Machine-learning estimates for materials that may not exist (not calculations):

HfSi2 on GaN(000-1) by ML-r2SCAN => interface energy per unit area 0.2 J/m^2
ScSn2/Ge(100) metal-semiconductor junction by ML-r2SCAN => interface energy per unit area 0.3 J/m^2
Ti2N/ZnTe(001) metal-semiconductor junction by ML-r2SCAN => interface energy per unit area 0.9 J/m^2
VPd3/GaN(0001) metal-semiconductor junction by ML-r2SCAN => interface energy per unit area 1.4 J/m^2
ScNi/GaSb(110) metal-semiconductor junction by ML-r2SCAN => interface energy per unit area -0.2 J/m^2
VRh3/ZnSe(001) metal-semiconductor junction by ML-r2SCAN => interface energy per unit area 1.1 J/m^2
ZrAg/InGaAs2(110) metal-semiconductor junction by ML-r2SCAN => interface energy per unit area -0.7 J/m^2
Sc3CoC4 on AlGaN2(0001) by ML-r2SCAN => interface energy per unit area 0.0 J/m^2
Nb3Pb/BP(001) metal-semiconductor junction by ML-r2SCAN => interface energy per unit area 0.9 J/m^2
NiSb on AlAs(001) by ML-r2SCAN => interface energy per unit area 1.0 J/m^2
MoRh3/AlN(10-10) metal-semiconductor junction by ML-r2SCAN => interface energy per unit area 2.6 J/m^2
MgY/ZnSe(110) metal-semiconductor junction by ML-r2SCAN => interface energy per unit area -2.3 J/m^2
HfRh/GaN(000-1) metal-semiconductor junction by ML-r2SCAN => interface energy per unit area 0.5 J/m^2
Nb2AlC/F-terminated diamond(100) metal-semiconductor junction by ML-r2SCAN => interface energy per unit area -2.3 J/m^2
NbO on GaN(000-1) by ML-r2SCAN => interface energy per unit area -1.3 J/m^2
YPt2 on AlGaAs2(001) by ML-r2SCAN => interface energy per unit area 0.4 J/m^2